Rough figures, taken from calculations and perturbed at random

{"compound": "α-Al2O3", "system": "Cl on O's site next to Y on Al's site", "method": "approximate HSE06", "remark": "the host may rearrange around Cl_O–Y_Al(-1)", "transition level below conduction band (+1/-1) [eV]": -0.5}
{"compound": "polar orthorhombic HfO2", "system": "nearest-neighbor pair of a missing oxygen atom and nitrogen at an oxygen site", "method": "approximate HSE06", "remark": "a level of N_O–v_O may be missing", "thermodynamic charge transition level (+1/0) from the valence band [eV]": 4.42}
{"compound": "diamond", "system": "-1 state of As on interstitial sites", "method": "approximate HSE06", "remark": "The program warned of excitonic_instability at the lowest form or on the highest hop, so an electronic state may not be the lowest; At the highest saddle the closed shell isn't the lowest electronic state; If the spin changes on the way, to 2 unpaired electrons, the barrier in r2SCAN could be as low as 7.31 eV; If the spin changes on the way, to 2 unpaired electrons, the barrier in HSE06 could be as low as 7.57 eV", "migration enthalpy (in all three dimensions) [eV]": 8.16}
{"compound": "wurtzite GaN", "space_group": "P63mc", "system": "Cd substituting for Ga beside a Ca atom occupying a Ga site", "method": "approximate HSE06", "thermodynamic 0/-1 level above the valence band [eV]": 0.44}
{"compound": "HfZrO4", "space_group": "Pc", "system": "Si in place of one Hf atom next to substitutional Sr on the Hf sublattice, an ordered alloy", "method": "approximate HSE06", "remark": "the host may rearrange around Si_Hf–Sr_Hf(0)", "binding energy (positive if they attract) (Si_Hf(0) + Sr_Hf(0) → Si_Hf–Sr_Hf(0)) [eV]": 1.69}
{"compound": "monoclinic ZrO2", "system": "Ti-on-Zr substitution in the first coordination shell of La at a site normally held by Zr", "method": "approximate HSE06", "binding energy (positive if they attract) (La_Zr(0) + Ti_Zr(0) → La_Zr–Ti_Zr(0)) [eV]": 0.57}